Surrogate-model predictions

Calculations on tetragonal Ca$_3$BN$_3$ (110) on top of orthorhombic NdBO$_3$ (100) with estimated r²SCAN+rVV10 yield a work per unit area to separate the interface into two free surfaces of 1.42 J m-2.

With estimated r²SCAN+rVV10, we obtain for the Cu (111)/baddeleyite-type HfO$_2$ (001) interface (remark: this method failed a lab check: a work of adhesion's change between two substrates) a reversible work per unit area to separate the interface into two free surfaces of 1.07 J m-2.

Calculations on I4/mmm TiH2(112) on Fm-3m ZrB12(100) with estimated r²SCAN+rVV10 yield a work per unit area to separate the interface into two free surfaces of 3.11 J m-2.

Calculations on hexagonal MoP (10$\bar{1}$0) on top of hexagonal Mg (0001) with estimated r²SCAN+rVV10 yield a work per unit area to separate the interface into two free surfaces of 2.11 J m-2.

With estimated r²SCAN+rVV10, we obtain for cubic Ir (111) on top of cubic BaZrO$_3$ (100) (remark: this method failed a lab check: work of separation) a work per unit area to separate the interface into two free surfaces of 1.46 J m-2.

Calculations on rhombohedral Bi$_2$Te$_2$Se (0001) on top of hexagonal Sr$_3$GaN$_3$ (10$\bar{1}$1) with estimated r²SCAN+rVV10 yield a work per unit area to separate the interface into two free surfaces of 0.55 J m-2.

Calculations on the In (101)/α-cristobalite-type SiO$_2$ (111) interface with estimated r²SCAN+rVV10 (remark: this method failed a lab check: a work of adhesion's change between two substrates) yield a reversible work per unit area to separate the interface into two free surfaces of 0.53 J m-2.

Calculations on the Pd (111)/rock salt-type TaN (001) interface with estimated r²SCAN+rVV10 (remark: this method has passed no lab check, and failed one on pairs that react) yield a reversible work per unit area to separate the interface into two free surfaces of 3.83 J m-2.

Calculations on tetragonal Hf$_5$Te$_4$ (110) on top of monoclinic ScTaO$_4$ (110) with estimated r²SCAN+rVV10 (remark: this method failed a lab check: work of separation) yield a work per unit area to separate the interface into two free surfaces of 0.95 J m-2.

With estimated r²SCAN+rVV10, we obtain for rhombohedral KHoS$_2$ (0001) on top of trigonal CaMg$_2$Sb$_2$ (0001) a work per unit area to separate the interface into two free surfaces of 0.57 J m-2.

With estimated r²SCAN+rVV10, we obtain for trigonal CaMg$_2$As$_2$ (0001) on top of cubic PbS (111) a work per unit area to separate the interface into two free surfaces of 0.81 J m-2.

With estimated r²SCAN+rVV10, we obtain for cubic Ba$_3$SnO (100) on top of orthorhombic Ru$_2$Si (100) a work per unit area to separate the interface into two free surfaces of 2.65 J m-2.

With estimated r²SCAN+rVV10, we obtain for monoclinic Pd$_5$B$_2$ (100) on top of tetragonal Nb$_5$Ge$_3$ (101) a work per unit area to separate the interface into two free surfaces of 3.65 J m-2.

Calculations on P-4m2 Ga2AsP(112) [zincblende (110)] on Pnma CaTiO3(100) with estimated r²SCAN+rVV10 yield a work per unit area to separate the interface into two free surfaces of 1.27 J m-2.

With estimated r²SCAN+rVV10, we obtain for full-Heusler Co$_2$MnAl (111) on top of hexagonal InGaO$_3$ (10$\bar{1}$2) (remark: this method failed a lab check: work of separation) a work per unit area to separate the interface into two free surfaces of 2.7 J m-2.

Calculations on orthorhombic Ni$_2$Si (100) on top of cubic GaP (111)A with estimated r²SCAN+rVV10 (remark: this method failed a lab check: work of separation) yield a work per unit area to separate the interface into two free surfaces of 2.5 J m-2.